Machine-learning estimates, not calculations

estimated r2SCAN+rVV10 predicts that Cmcm YGe3(001) on P4/nmm ThOTe(001) (remark: this method failed a lab check: work of separation) has an interface separation energy of 0.45 J/m2.